Machine-learning estimates, not calculations

surrogate r²SCAN+rVV10 run on zinc (0001) (P63/mmc) deposited on gallium germanium telluride (0001) (R-3m) (remark: this method failed a lab check: work of separation) finished: ideal work of separation = 0.33 J/m²
surrogate r²SCAN+rVV10 run on tin (101) (I41/amd) deposited on holmium oxide (110) (Ia-3) (remark: this method failed a lab check: work of separation) finished: ideal work of separation = 0.89 J/m²
surrogate r²SCAN+rVV10 run on F-43m GaAs(110) on Pm-3m KZnF3(110) finished: ideal work of separation = 0.83 J/m²
surrogate r²SCAN+rVV10 run on nickel antimonide (10-11) (P63/mmc) deposited on praseodymium oxybromide (001) (P4/nmm) (remark: this method failed a lab check: work of separation) finished: ideal work of separation = 0.49 J/m²
surrogate r²SCAN+rVV10 run on zirconium diselenide (0001) (P-3m1) deposited on boron nitride (110) (F-43m) finished: ideal work of separation = 0.29 J/m²
surrogate r²SCAN+rVV10 run on molybdenum monocarbide (10-10) (P-6m2) deposited on barium titanate (010) (Amm2) (remark: this method failed a lab check: work of separation) finished: ideal work of separation = 1.27 J/m²
surrogate r²SCAN+rVV10 run on Bi2Al4O9 (100) (Pbam) deposited on indium phosphide (110) (F-43m) finished: ideal work of separation = 0.8 J/m²
surrogate r²SCAN+rVV10 run on P63/mmc Mg(0001) on R-3m SrCN2(01-12) (remark: this method failed a lab check: work of separation) finished: ideal work of separation = 0.51 J/m²
surrogate r²SCAN+rVV10 run on nickel arsenide (10-10) (P63/mmc) deposited on potassium bromide (100) (Fm-3m) (remark: this method failed a lab check: work of separation) finished: ideal work of separation = 0.24 J/m²
surrogate r²SCAN+rVV10 run on LaPb3 (100) (Pm-3m) deposited on V3S (110) (I-42m) finished: ideal work of separation = 1.69 J/m²
surrogate r²SCAN+rVV10 run on calcium (001) on a rock salt-structured potassium bromide (110) substrate (remark: this method failed a lab check: a work of adhesion's change between two substrates) finished: ideal work of separation = 0.37 J/m²
surrogate r²SCAN+rVV10 run on lutetium orthovanadate (110) (I41/amd) deposited on 4H silicon carbide (10-10) finished: ideal work of separation = 2.14 J/m²
surrogate r²SCAN+rVV10 run on selenium (10-10) (P3121) deposited on boron subphosphide (10-11) (R-3m) finished: ideal work of separation = 2.36 J/m²
surrogate r²SCAN+rVV10 run on Al3Sc (111) on a MnP-structured nickel monosilicide (111) substrate (remark: this method has passed no lab check, and failed one on pairs that react) finished: ideal work of separation = 2.85 J/m²
surrogate r²SCAN+rVV10 run on molybdenum phosphide (0001) (P-6m2) deposited on tungsten (100) (Im-3m) finished: ideal work of separation = 5.82 J/m²
surrogate r²SCAN+rVV10 run on F-43m BN(100) on Pnma SrSnO3(010) finished: ideal work of separation = 3.13 J/m²
surrogate r²SCAN+rVV10 run on I4/mmm KrF2(112) on Fm-3m PbS(100) finished: ideal work of separation = 1 J/m²
surrogate r²SCAN+rVV10 run on Ti3InN (111) (Pm-3m) deposited on Ti3O (0001) (P-31c) finished: ideal work of separation = 4.88 J/m²
surrogate r²SCAN+rVV10 run on cobalt (0001) (P63/mmc) deposited on indium nitride (0001)B (P63mc) (remark: this method failed a lab check: work of separation) finished: ideal work of separation = 3.21 J/m²
surrogate r²SCAN+rVV10 run on Cu3Sn (021) (Pmmn) deposited on actinium dihydride (111) (Fm-3m) finished: ideal work of separation = 1.68 J/m²
surrogate r²SCAN+rVV10 run on ScAl3N4 (010) (Cm) [wurtzite (11-20)] deposited on magnesium niobate (100) (Pbcn) finished: ideal work of separation = 1.78 J/m²
surrogate r²SCAN+rVV10 run on Nb(110) on MgWO4(010) (wolframite structure) (remark: this method failed a lab check: a work of adhesion's change between two substrates) finished: ideal work of separation = 1.67 J/m²
surrogate r²SCAN+rVV10 run on diplatinum silicide (100) (I4/mmm) deposited on RbLuSe2 (10-14) (R-3m) (remark: this method failed a lab check: work of separation) finished: ideal work of separation = 1.01 J/m²
surrogate r²SCAN+rVV10 run on I4/mmm SrGa4(112) on Pm-3m NdCd(100) finished: ideal work of separation = 1.96 J/m²
surrogate r²SCAN+rVV10 run on niobium nitride (10-10) (P-6m2) deposited on lanthanum aluminate (110) (Pm-3m) (remark: this method failed a lab check: work of separation) finished: ideal work of separation = 1.6 J/m²
surrogate r²SCAN+rVV10 run on Pm-3m TbMg(110) on Ama2 Sr2SnS4(100) (remark: this method failed a lab check: work of separation) finished: ideal work of separation = 1.43 J/m²
surrogate r²SCAN+rVV10 run on Y5Si3 (10-10) (P63/mcm) deposited on sodium (100) (Im-3m) finished: ideal work of separation = 0.9 J/m²
surrogate r²SCAN+rVV10 run on P63/mmc Tb(10-10) on P4/nmm ZrS(001) finished: ideal work of separation = 1.97 J/m²
surrogate r²SCAN+rVV10 run on manganese selenide (100) (Fm-3m) deposited on NaTmS2 (10-14) (R-3m) finished: ideal work of separation = 1.18 J/m²
surrogate r²SCAN+rVV10 run on zirconium diboride (10-11) (P6/mmm) deposited on calcium titanate (100) (Pnma) (remark: this method failed a lab check: work of separation) finished: ideal work of separation = 1.63 J/m²
surrogate r²SCAN+rVV10 run on Pnma Ir2Si(001) on P21/c HfO2(10-1) (remark: this method failed a lab check: work of separation) finished: ideal work of separation = 1.45 J/m²
surrogate r²SCAN+rVV10 run on CaAg (001) (Cmcm) deposited on sodium (100) (Im-3m) finished: ideal work of separation = 0.79 J/m²